Estimated by a model fitted to DFT

ML-estimated HSE06 gives the first-neighbour pair formed by a single Li atom replacing Al and one Y atom in place of a host Al atom in α-Al2O3 (R-3c) (remark: shallow levels aren't counted) a 0/-1 charge-state transition energy above the VBM of 1.4 eV.